ML estimates (not first-principles results).

Bi2Se3(0001)/Bi12GeO20(110) heterojunction by ML-r2SCAN+rVV10 with HSE06 band edges -> conduction-band edge of the film above that of the substrate -2.7 eV
P-3m1 MgCl2(0001) on P63/mmc Al5C3N(0001) by ML-r2SCAN+rVV10 with HSE06 band edges -> conduction-band edge of the film above that of the substrate 0.3 eV
Cu2ZnSiS4(010)/InP(110) heterojunction by ML-r2SCAN+rVV10 with HSE06 band edges -> conduction-band edge of the film above that of the substrate 1.2 eV
ZnIrN2(0001) (P63/mmc)/WSe2(0001) heterojunction by ML-r2SCAN+rVV10 with HSE06 band edges -> conduction-band edge of the film above that of the substrate 0.1 eV
P21/m HfSe3(10-1) on F-43m InAs(110) by ML-r2SCAN+rVV10 with HSE06 band edges -> conduction-band edge of the film above that of the substrate 0.8 eV
Al4C3(0001)/SnO2(100) heterojunction, lattice match 2 by ML-r2SCAN+rVV10 with HSE06 band edges -> conduction-band edge of the film above that of the substrate 2.4 eV
NiWO4(010)/K3As(0001) heterojunction by ML-r2SCAN+rVV10 with HSE06 band edges -> conduction-band edge of the film above that of the substrate 0.3 eV
WO3(001)/Sr3As4(110) heterojunction by ML-r2SCAN+rVV10 with HSE06 band edges -> conduction-band edge of the film above that of the substrate -1.8 eV
Fm-3m SnF3(100) on Fm-3m PbTe(100) by ML-r2SCAN+rVV10 with HSE06 band edges -> conduction-band edge of the film above that of the substrate 0.6 eV
SiC(110) (F-43m)/ZnP2(001) heterojunction by ML-r2SCAN+rVV10 with HSE06 band edges -> conduction-band edge of the film above that of the substrate -0.3 eV
trigonal Si3N4(10-10)/Sr2In2O5(100) heterojunction by ML-r2SCAN+rVV10 with HSE06 band edges -> conduction-band edge of the film above that of the substrate 3.5 eV
ZnTe(110)/SrZn2P2(0001) heterojunction by ML-r2SCAN+rVV10 with HSE06 band edges -> conduction-band edge of the film above that of the substrate 0.4 eV
SnO2(100)/Na2O(110) heterojunction by ML-r2SCAN+rVV10 with HSE06 band edges -> conduction-band edge of the film above that of the substrate -2.3 eV
RbH(110)/SiC(110) (F-43m) heterojunction by ML-r2SCAN+rVV10 with HSE06 band edges -> conduction-band edge of the film above that of the substrate 0.5 eV
Ca2Ta2O7(110)/rhombohedral LaAlO3(01-12) heterojunction, lattice match 3 by ML-r2SCAN+rVV10 with HSE06 band edges -> conduction-band edge of the film above that of the substrate -1.2 eV
OsAs2(010)/MgO(100) heterojunction by ML-r2SCAN+rVV10 with HSE06 band edges -> conduction-band edge of the film above that of the substrate -4.7 eV
LiF(100)/SrS(100) heterojunction by ML-r2SCAN+rVV10 with HSE06 band edges -> conduction-band edge of the film above that of the substrate 3.9 eV
tetragonal BaTiO3(100)/AcOBr(001) heterojunction by ML-r2SCAN+rVV10 with HSE06 band edges -> conduction-band edge of the film above that of the substrate -0.7 eV
SrSnO3(001)/monoclinic Ga2O3(100) heterojunction by ML-r2SCAN+rVV10 with HSE06 band edges -> conduction-band edge of the film above that of the substrate -0.6 eV
InP(100)/TiO2(110) (P42/mnm) heterojunction, lattice match 2 by ML-r2SCAN+rVV10 with HSE06 band edges -> conduction-band edge of the film above that of the substrate 0.5 eV
CaS(100)/ZnO(11-20) heterojunction by ML-r2SCAN+rVV10 with HSE06 band edges -> conduction-band edge of the film above that of the substrate 1.7 eV
P63/mmc MoS2(0001) on F-43m CdS(111)A by ML-r2SCAN+rVV10 with HSE06 band edges -> conduction-band edge of the film above that of the substrate -0.7 eV
Tm2O2S(01-11)/MoSe2(0001) heterojunction by ML-r2SCAN+rVV10 with HSE06 band edges (remark: 4f levels left out) -> conduction-band edge of the film above that of the substrate 2.1 eV
MgBe2N2(0001)/GeSe(001) heterojunction by ML-r2SCAN+rVV10 with HSE06 band edges -> conduction-band edge of the film above that of the substrate 3.5 eV
SnSe(111) (Cmcm)/trigonal La2O3(0001) heterojunction, lattice match 2 by ML-r2SCAN+rVV10 with HSE06 band edges -> conduction-band edge of the film above that of the substrate -2.3 eV
Sb2Te3(0001)/Sr3SiO(010) heterojunction, lattice match 3 by ML-r2SCAN+rVV10 with HSE06 band edges -> conduction-band edge of the film above that of the substrate -0.9 eV
CdP2(010)/SrMg2Bi2(0001) heterojunction, lattice match 2 by ML-r2SCAN+rVV10 with HSE06 band edges -> conduction-band edge of the film above that of the substrate 0.5 eV
Ar(100)/Li3P(0001) heterojunction by ML-r2SCAN+rVV10 with HSE06 band edges -> conduction-band edge of the film above that of the substrate 1.3 eV
PbO(100)/BaSb2O6(11-20) heterojunction, lattice match 2 by ML-r2SCAN+rVV10 with HSE06 band edges -> conduction-band edge of the film above that of the substrate 0.5 eV
P-3m1 Hf2N2S(01-11) on R-3m NaHF2(11-20) by ML-r2SCAN+rVV10 with HSE06 band edges -> conduction-band edge of the film above that of the substrate -1.7 eV
K3Sb(0001)/BaSnF6(11-20) heterojunction by ML-r2SCAN+rVV10 with HSE06 band edges -> conduction-band edge of the film above that of the substrate 0.1 eV
RbTbS2(10-11)/Ca2Al2O5(110) heterojunction by ML-r2SCAN+rVV10 with HSE06 band edges (remark: 4f levels left out) -> conduction-band edge of the film above that of the substrate -2.1 eV